Estimates, from a fitted model

# ML-estimated band gap [eV]; ML-estimated thermal conductivity [W/(m K)]; ML-estimated ε_∞
B0.94Sb0.06Ge4Se8, 1.94 1.20 7.5
Tl1.75Na0.25SnAs2Se6, 1.25 0.51 9.5
SrDy3In11Se4S18, 1.58 1.02 7.0
LiGaSiS4, 3.94 3.00 4.65
AlAg1.75Bi0.575Sb5.175Se11, 0.94 0.51 13.5
indium chloride InCl3, 5.10 1.69 3.16
barium molybdenum sodium oxide BaMo3Na4O12, 4.03 1.77 3.12
K2SrTa1.88Nb0.12O7, 3.74 1.98 3.82
rubidium mercury sulfide Rb2Hg3S4, 2.64 0.54 5.1
Nd0.5Pr1.5O3, 4.17 1.98 4.38
InH4NF4 (Pnma, orthorhombic), 6.23 1.85 2.20
Be0.75Fe0.25LiSbS3, 1.48 1.25 6.6
gadolinium beryllium phosphide GdBe3P3, 0.64 7.5 11.0
Lu0.7Tb0.3VO4, 3.59 6.4 3.99
Pb0.99SSi0.01, 0.45 2.08 17.5
PbSe0.96Te0.04, 0.20 1.49 23.9
Fe2SiN0.24O3.76, 2.86 2.71 3.51
Sr2SmSnO4.8S1.2, 3.24 1.99 4.16
lutetium praseodymium vanadium oxide Lu0.13Pr0.87VO4, 3.35 5.8 3.94
CrCd0.9Pb0.1O4, 2.30 3.04 4.28
Fe0.3Tl0.7HO2, 2.14 2.31 4.77
Ta0.5Hf0.8N0.5O1.2 (P2_1/c, monoclinic), 1.35 7.3 7.1
zirconium titanium oxide ZrTiO3, 0.90 4.53 6.2
Pr2PSe5, 1.76 1.09 7.9
Ga0.7In0.3As0.113Sb0.887, 0.49 4.51 14.4
Rb3YbWS6, 2.31 1.02 4.26
ReOSe, 1.02 11.8 13.8
Mn2CoAg2(SeO)2, 1.10 1.09 8.5
BaSr2Ca6Si2O5, 1.33 1.13 7.5
silver calcium mercury iodide Ag2Ca0.75Hg0.25I4, 2.60 0.216 4.52
Fe2GePtSe4, 0.93 1.98 12.3
rubidium potassium chloride Rb0.8K0.2Cl (Fm-3m, cubic), 8.07 1.88 2.22